Surrogate-model predictions for real and hypothetical materials (not simulated directly).

Cu3Ni [Pm-3m] / ML-PBEsol with spin–orbit coupling / intrinsic resistivity at 300 K: 2.84 uOhm cm